Compound & Symmetry & Theory & C13 [GPa] \\
\hline
monoclinic P3Se2O2 & C2/m, no. 12 & ML-r2SCAN+rVV10 & 11 \\
monoclinic Pt6Ca2Sb & C2/m, no. 12 & ML-r²SCAN & 115 \\
monoclinic TaCaSiO4N & C2/c, no. 15 & ML-r²SCAN & 75 \\
orthorhombic VCuNaO4 & Imma, no. 74 & ML-r²SCAN & 59 \\